Estimates for ideal, clean interfaces

{"formula": "Im-3m Mo(111) on P-3m1 CaCd2P2(10-11)", "xc": "ML-predicted r2SCAN+rVV10", "remark": "this method failed a lab check: work of separation", "ideal work of separation [J m-2]": 2.6}
{"formula": "P4/mmm NbRu(110) on Im-3m Ra(110)", "xc": "ML-predicted r2SCAN+rVV10", "ideal work of separation [J m-2]": 1.8}
{"formula": "W₂C(101) [Pbcn]/AgGaTe₂(101) [I4̄2d] stack", "xc": "ML-predicted r2SCAN+rVV10", "remark": "this method failed a lab check: work of separation", "ideal work of separation [J m-2]": 2.4}
{"formula": "Fm-3m SrF2(110) on Fm-3m Mg2Ge(111)", "xc": "ML-predicted r2SCAN+rVV10", "ideal work of separation [J m-2]": 0.9}
{"formula": "AgAlS₂(101) [I4̄2d]/Se(101̄0) [P3₁21] stack", "xc": "ML-predicted r2SCAN+rVV10", "ideal work of separation [J m-2]": 0.4}
{"formula": "P63/mmc CrSb(0001) on P63/mmc Ti3Al(10-10)", "xc": "ML-predicted r2SCAN+rVV10", "ideal work of separation [J m-2]": 3}
{"formula": "VN(100) [Fm3̄m]/LaRh(001) [Cmcm] stack", "xc": "ML-predicted r2SCAN+rVV10", "ideal work of separation [J m-2]": 2}
{"formula": "La(100) [Fm3̄m]/AlP(100) [F4̄3m] stack", "xc": "ML-predicted r2SCAN+rVV10", "remark": "this method failed a lab check: work of separation", "ideal work of separation [J m-2]": 2.6}
{"formula": "I4/mcm Zr2Ni(110) on Pm-3m RbCaF3(100)", "xc": "ML-predicted r2SCAN+rVV10", "remark": "this method failed a lab check: work of separation", "ideal work of separation [J m-2]": 1.3}
{"formula": "NbN(100) [Fm3̄m]/TmIn₃(100) [Pm3̄m] stack", "xc": "ML-predicted r2SCAN+rVV10", "ideal work of separation [J m-2]": 2.2}
{"formula": "F-43m ZnTe(100) on R-3m KSmS2(10-14)", "xc": "ML-predicted r2SCAN+rVV10", "ideal work of separation [J m-2]": 0.6}
{"formula": "Pm-3n Nb3Au(110) on Fm-3m VN(100)", "xc": "ML-predicted r2SCAN+rVV10", "ideal work of separation [J m-2]": 3.8}